Predictions of a model fitted to DFT for real and hypothetical materials:

ML-r²SCAN run on tetragonal Zn22Zr (P4_2/mnm) (remark: without LO-TO splitting) finished: highest phonon wavenumber at q = 0 (without LO–TO splitting) = 250 cm-1
ML-r2SCAN+U run on Ni6V2O9 (R-3) (remark: without LO-TO splitting) finished: highest phonon wavenumber at q = 0 (without LO–TO splitting) = 629 cm-1
ML-r2SCAN+rVV10 run on monoclinic VAl2HoS6 (C2/m) (remark: without LO-TO splitting) finished: highest phonon wavenumber at q = 0 (without LO–TO splitting) = 461 cm-1
ML-r²SCAN run on rhombohedral Zr3Ca6Br4O10 (R-3m) (remark: without LO-TO splitting) finished: highest phonon wavenumber at q = 0 (without LO–TO splitting) = 695 cm-1
ML-r2SCAN+U run on tetragonal WRb3F7 (P4/mbm) (remark: without LO-TO splitting) finished: highest phonon wavenumber at q = 0 (without LO–TO splitting) = 598 cm-1
ML-r²SCAN run on orthorhombic aluminum orthoniobate (Pnc2) (remark: without LO-TO splitting) finished: highest phonon wavenumber at q = 0 (without LO–TO splitting) = 866 cm-1
ML-r2SCAN+rVV10 run on tetragonal BiYb2 (I4/mmm) (remark: without LO-TO splitting) finished: highest phonon wavenumber at q = 0 (without LO–TO splitting) = 133 cm-1
ML-HSE run on tetragonal TiLa2O5 (I4/m) (remark: without LO-TO splitting) finished: highest phonon wavenumber at q = 0 (without LO–TO splitting) = 822 cm-1
ML-r²SCAN run on TlBS2 (R-3m) (remark: without LO-TO splitting) finished: highest phonon wavenumber at q = 0 (without LO–TO splitting) = 748 cm-1
ML-r²SCAN run on orthorhombic Hf2Zr (Cmcm) (remark: without LO-TO splitting) finished: highest phonon wavenumber at q = 0 (without LO–TO splitting) = 160 cm-1
ML-r2SCAN0 run on rhombohedral Ti6Ag7F31 (R-3) (remark: without LO-TO splitting) finished: highest phonon wavenumber at q = 0 (without LO–TO splitting) = 702 cm-1
ML-r²SCAN run on tetragonal CsH4F5 (I4_1/a) (remark: without LO-TO splitting) finished: highest phonon wavenumber at q = 0 (without LO–TO splitting) = 2763 cm-1
ML-HSE run on triclinic C14H12O8S (P-1) (remark: without LO-TO splitting) finished: highest phonon wavenumber at q = 0 (without LO–TO splitting) = 3305 cm-1
ML-r2SCAN+U run on monoclinic Ti4BiGd3O14 (P2_1) (remark: without LO-TO splitting) finished: highest phonon wavenumber at q = 0 (without LO–TO splitting) = 806 cm-1
ML-r2SCAN+U run on rhombohedral CrAlMgS4 (R3m) (remark: without LO-TO splitting) finished: highest phonon wavenumber at q = 0 (without LO–TO splitting) = 430 cm-1
ML-r²SCAN run on BaCuSn (Pnma) (remark: without LO-TO splitting) finished: highest phonon wavenumber at q = 0 (without LO–TO splitting) = 172 cm-1
ML-r²SCAN run on triclinic GdNaGeSeO5 (P-1) (remark: without LO-TO splitting) finished: highest phonon wavenumber at q = 0 (without LO–TO splitting) = 840 cm-1
ML-r2SCAN+rVV10 run on monoclinic AuTlBr2Cl2 (Cm) (remark: without LO-TO splitting) finished: highest phonon wavenumber at q = 0 (without LO–TO splitting) = 319 cm-1
ML-r2SCAN+U run on triclinic NiGaB2O6 (P-1) (remark: without LO-TO splitting) finished: highest phonon wavenumber at q = 0 (without LO–TO splitting) = 1288 cm-1
ML-r²SCAN run on trigonal IrCuBaO6 (P312) (remark: without LO-TO splitting) finished: highest phonon wavenumber at q = 0 (without LO–TO splitting) = 706 cm-1
ML-r²SCAN run on monoclinic Mg10CaSrO12 (Cc) (remark: without LO-TO splitting) finished: highest phonon wavenumber at q = 0 (without LO–TO splitting) = 680 cm-1
ML-r2SCAN+rVV10 run on monoclinic Ba4Te3Se (P2/c) (remark: without LO-TO splitting) finished: highest phonon wavenumber at q = 0 (without LO–TO splitting) = 130 cm-1
ML-r²SCAN run on KNaSnSi3As6 (C2/c) (remark: without LO-TO splitting) finished: highest phonon wavenumber at q = 0 (without LO–TO splitting) = 421 cm-1
ML-r²SCAN run on ZnGe(SO4)3 (R3c) (remark: without LO-TO splitting) finished: highest phonon wavenumber at q = 0 (without LO–TO splitting) = 1362 cm-1